# Properties predicted by machine learning for real and hypothetical materials

crystal  space group  system  method  result
TaMo$_{2}$ (311)  Fd$\bar{3}$m, cubic  -  ML-r²SCAN  surface energy γ 3.18 J m⁻²
BaMg4Ir  Pmma  -  ML-r²SCAN  plasma energy 3.30 eV
Sc  I4/mmm, tetragonal  dilute Fe dopant  ML-r²SCAN  heat of solution with respect to the pure elemental solute 0.60 eV
CuAl/O-terminated diamond (111) stack  -  -  ML-r²SCAN  interfacial energy -5.74 J m⁻²